Machine-learning estimates, not calculations

c-diindium trioxide, Si–Na complex (Si$_{O}$–Na$_{In}$) by surrogate HSE06 hybrid DFT => E$_{bind}$ (energy cost of separating the pair) for neutral defects 5.35 eV
zinc-blende SiGe in F-43m, vacancy of Ge next to interstitial Fe, an ordered alloy by surrogate HSE06 hybrid DFT => E$_{bind}$ (energy cost of separating the pair) for E$_F$ at midgap 1.92 eV
baddeleyite (zirconium(IV) oxide), C–S complex (C$_{i}$–S$_{O}$) by surrogate HSE06 hybrid DFT => E$_{bind}$ (energy cost of separating the pair) for S$_{O}^{0}$ + C$_{i}^{+1}$ ⇌ (S$_{O}$-C$_{i}$)$^{+1}$ 0.43 eV
baddeleyite-type hafnium(IV) oxide, vacancy–Lu complex (Vac$_{Hf}$–Lu$_{Hf}$) by ML-estimated HSE06 hybrid DFT => E$_{bind}$ (energy cost of separating the pair) for Fermi level at the host's own trapped hole's level 0.09 eV